# Learned estimates of DFT results (not simulated directly)

PbZrₓTi₁₋ₓO₃ (x = 0.5)/NaTaO₃, coherently strained to (001)-oriented YSc₀.₂₅In₀.₇₅O₃
functional: an ML model of a dielectric-dependent hybrid + SOC
remark: this method failed a lab check
conduction band lineup (NaTaO₃ measured from PbZr₀.₅Ti₀.₅O₃): 0.0 eV

AgSbO₃/LaGaO₃, coherently strained to (001)-oriented LaAl₀.₇₅In₀.₂₅O₃
functional: an ML model of a dielectric-dependent hybrid + SOC
remark: this method failed a lab check
conduction band lineup (LaGaO₃ measured from AgSbO₃): 3.9 eV